Estimates from a network trained on simulations for real and hypothetical materials (not first-principles results).

- C2/m Ni3Sn4(001) on P42/mnm ZnF2(110): ML-r2SCAN+rVV10 (remark: this method failed a lab check) work of interfacial separation 0.7 J m-2
- a-SiO2/a-HfO2 heterostructure with a ternary oxide interlayer of 50 cation% C and 50 cation% Ge: ML-r2SCAN (remark: a learned potential made the glass; this method failed a lab check; the HfO2 is largely crystalline) ΔV_th -0.34 V
- Si0.9375Ge0.0625/In0.1875Al0.8125P on Ge(001): ML-HSE06 + SOC (remark: this method failed a lab check) band offset VBM(Si0.9375Ge0.0625) − VBM(In0.1875Al0.8125P) 0.7 eV
- Cs2Br2F(001) surface (C2/m, No. 12): ML-r2SCAN VBM depth below vacuum 5.5 eV
- ScNi2Ga/AlN(0001) stack: ML-r2SCAN interface energy 1.4 J m-2
- ordered Mg0.75Zn0.25Se(001) surface (I-42m, No. 121): ML-r2SCAN VBM depth below vacuum 6.3 eV
- amorphous Y0.5Ca0.5O0.76N0.33/GaN interface: ML-r2SCAN with hybrid band edges (remark: a learned potential made the glass; this method failed a lab check) electron injection barrier 0.6 eV
- ZnO/Mg0.125Cd0.125Zn0.75O heterojunction (substrate: GaN(0001)): ML-HSE06 + SOC (remark: this method failed a lab check) band offset CBM(Mg0.125Cd0.125Zn0.75O) − CBM(ZnO) -0.2 eV
- RbCuTeS3 (Pmn2_1, No. 31): ML-r2SCAN+rVV10 effective mass of electrons 0.9 m_0
- K3Ta2O7 (I4/mmm, No. 139): ML-r2SCAN ΔH_f -2.6 eV/atom
- Bi4Se3S3 (Pmc21), at 300 K: ML-r2SCAN+rVV10 lattice thermal conductivity κ_pure of isotopically pure material 1.0 W m⁻¹ K⁻¹
- ThPt3Be (P4mm, No. 99): ML-r2SCAN predicted band-gap energy 0.0 eV
- Y3Zr4 (P63/m), Y and Zr on each other's sites, charge: 0: ML-r2SCAN energy required to interchange two atoms on nearby lattice sites 0.4 eV
- amorphous Si78Sn18Sr4 oxynitride with 53% N: ML-r2SCAN+rVV10 (remark: a learned potential made the glass) ΔE_f -1.7 eV/atom
- Tm2MgTa3(110) surface (P4/mmm, No. 123): ML-r2SCAN work function φ 3.8 eV
- ordered Mg0.5Zn0.5O (R-3m, No. 166), Li_Zn center: ML-r2SCAN with HSE06 band edges (remark: further charges may be stable) (0/-1) acceptor level above the valence band 0.6 eV
- Li3AgBr4 (Pmn21), (120) surface: ML-r2SCAN+rVV10 VBM depth below vacuum 6.7 eV
- Ca11In3Al4 (Fm-3m, No. 225), V_Ca[0] center, Ca-rich regime: ML-r2SCAN ΔE_f 1.0 eV
- Y4CrCo3Ge4 (P-6m2, No. 187): ML-r2SCAN incompressibility 89 GPa
- Cu(001) on top of Ta3N5(011) (pseudobrookite structure): ML-r2SCAN+rVV10 with HSE06 band edges electron injection barrier 0.1 eV
- B27.1Al9.5Ta6.5O29.1N27.9 glass: ML-r2SCAN+rVV10 (remark: a learned potential made the glass) ΔE_f -1.9 eV/atom
- Ba12Ga3GdTe2O24 (Amm2, No. 38): ML-r2SCAN+rVV10 G-modulus 44 GPa
- WNi4/F-terminated diamond(110) stack: ML-r2SCAN with HSE06 band edges (remark: this method failed a lab check) electron injection barrier 1.0 eV
- Ag3Pd2 (C2/m, No. 12): ML-r2SCAN intraband plasma frequency 6.1 eV